* α-zirconium tungstate: ML-r²SCAN ε∞ 3.46